Estimates, from a fitted model

# ML-estimated atomic volume [Å³]; ML-estimated enthalpy of formation [eV/atom]; ML-estimated Debye temperature θ_D [kelvin]; ML-estimated CTE [10⁻⁶/K]; ML-estimated shear modulus μ [GPa]
SmGe₇Au₃, 19.4, -0.24, 230, 14.5, 32.7
Ge$_2$CO, 16.1, -0.40, 343, 10.9, 36.4
PdC5Ge3H9I2 (Pca21), 15.4, -0.02, 185, 23.8, 6.4
BaMo(PS$_4$)$_2$, 24, -0.8, 229, 14.8, 13.4
cubic NaCu (Pm$\bar{3}$m), 21, 0.14, 208, 39.1, 9.4
CoH8C3As2S6, 15.3, -0.08, 221, 23.6, 7.1
K$_2$SeO$_3$, 18.6, -1.7, 257, 36.9, 13.2
Ni$_2$BiSbSn$_2$O$_{10}$, 11.9, -1.6, 439, 8.4, 75
CaGd2Al2, 27, -0.39, 251, 16.1, 28.5
NdInNi2, 18.7, -0.40, 243, 13.7, 33.7
Ga5O8Br3InAs, 17.8, -1.8, 283, 10.0, 25.3
MgCuSi (P63/mmc), 15.6, -0.16, 427, 15.3, 48.4
CaSb$_2$O$_4$, 17.1, -2.1, 260, 12.5, 19.2
AgLuS$_2$, 22, -1.5, 213, 10.9, 24.5
Ba$_3$LaTa$_6$PO$_{21}$, 14.0, -3.2, 377, 7.3, 64
SbSeCl, 27, -0.56, 165, 23.2, 11.9
Ag$_2$NiAs$_4$H$_8$O$_{16}$, 11.0, -1.2, 312, 14.9, 18.4
Rb$_3$KV$_4$H$_2$O$_{13}$, 16.0, -2.2, 264, 26.5, 13.2
FVNaH$_4$O$_7$, 10.9, -1.3, 332, 25.2, 12.5
CdInIO2, 19.5, -1.4, 210, 13.1, 24.4
Na$_4$Hf$_2$Si$_3$S$_{12}$, 23, -1.3, 254, 16.8, 15.7
Y$_{10}$Ga$_3$Ru, 27, -0.43, 264, 12.0, 31.4
BaSc$_{2.85}$Cr$_{0.15}$AgS$_6$, 22, -1.9, 304, 11.8, 34.7
KCoBP3O11 (Pnma), 12.4, -2.4, 493, 12.9, 37.0
Mn$_2$SnTi, 15.7, -0.30, 356, 15.4, 56
BSbSeCl4O, 26, -1.1, 151, 26.1, 5.7
Rb$_6$Te$_2$W$_4$O$_{21}$, 15.8, -2.1, 295, 17.5, 33.8
Ho14Mg16V5O13, 17.0, -1.7, 363, 12.6, 57
Ba2Ni2As2O, 22, -1.3, 248, 15.1, 31.9
K2LiYCl6, 26, -2.4, 236, 32.4, 11.2
Gd$_2$CoC$_4$, 13.4, -0.34, 393, 8.9, 66
KTl2BiF6, 19.8, -2.2, 170, 27.3, 11.5